Surrogate-model predictions for real and hypothetical materials

Crystal	Symmetry	Case	Method	Swap energy ΔE_swap for two nearby atoms [eV]
rhombohedral YMnAl4Ge2	R-3m	one aluminum and one germanium atom with their lattice sites swapped, charge: 0	ML-DFT-r2SCAN	1.04
YVO4	I41/a	Y and V on each other's sites, charge: 0	ML-DFT-r2SCAN	4.71
orthorhombic Ca2GdO4	Cmce	one gadolinium and one calcium atom with their lattice sites swapped, charge: 0	ML-DFT-r2SCAN	0.20
monoclinic SbS2	P21	one antimony and one sulfur atom with their lattice sites swapped, charge: 0	ML-r2SCAN+rVV10	1.82
monoclinic FeTi4S8	C2/m	one iron and one titanium atom with their lattice sites swapped, charge: 0	ML-DFT-r2SCAN	0.75
hexagonal Zr6MnP2	P-62m	one phosphorus and one manganese atom with their lattice sites swapped, charge: 0	ML-r2SCAN+rVV10	1.03
rhombohedral Rb3Y2(AsO4)3	R-3c	one oxygen and one yttrium atom with their lattice sites swapped, charge: 0	ML-DFT-r2SCAN	8.82
monoclinic BiTi2O4	C2/m	one bismuth and one titanium atom with their lattice sites swapped, charge: 0	ML-DFT-r2SCAN	2.93
SbP4O12	P-1	P and Sb on each other's sites, charge: 0	ML-DFT-r2SCAN	2.66
rhombohedral Ta2VCr3	R-3m	one tantalum and one chromium atom with their lattice sites swapped, charge: 0	ML-DFT-r2SCAN	1.57
orthorhombic Ti4Nb4Pt	Fmmm	one niobium and one platinum atom with their lattice sites swapped, charge: 0	ML-DFT-r2SCAN	0.17
tetragonal SrCu4Al8	I4/mmm	one aluminum and one copper atom with their lattice sites swapped, charge: 0	ML-DFT-r2SCAN	0.43
rhombohedral Sr9Al8Sn39Pd12Rh6	R3m	one tin and one strontium atom with their lattice sites swapped, charge: 0	ML-DFT-r2SCAN	0.94
BaHg(PO4)2	C2/m	Ba and Hg on each other's sites, charge: 0	ML-r2SCAN+U	2.25
rhombohedral Ni3MgFe2O8	R-3m	one nickel and one iron atom with their lattice sites swapped, charge: 0	ML-r2SCAN+U	0.13
cubic Mg3TiPd2	Fd-3m	one magnesium and one titanium atom with their lattice sites swapped, charge: 0	ML-DFT-r2SCAN	0.99
orthorhombic ErMnSi2	Cmcm	one manganese and one silicon atom with their lattice sites swapped, charge: 0	ML-DFT-r2SCAN	1.81
monoclinic La2MoO6	C2/c	one lanthanum and one molybdenum atom with their lattice sites swapped, charge: 0	ML-DFT-r2SCAN	3.41
La5AlTe4	I4/m	Te and La on each other's sites, charge: 0	ML-r2SCAN+rVV10	5.86
hexagonal Co2ZnN	P63/mmc	one cobalt and one zinc atom with their lattice sites swapped, charge: 0	ML-DFT-r2SCAN	1.05
Y4SiC2	Cmcm	C and Y on each other's sites, charge: 0	ML-DFT-r2SCAN	7.48
monoclinic chromium(II) diphosphate	C2/c	one chromium and one phosphorus atom with their lattice sites swapped, charge: 0	ML-r2SCAN+U	3.24
Ba2YIn3O8	P4/mmm	Ba and Y on each other's sites, charge: 0	ML-r2SCAN+U	1.49
triclinic Ag3CuTa8F48	P-1	one fluorine and one copper atom with their lattice sites swapped, charge: 0	ML-DFT-r2SCAN	3.56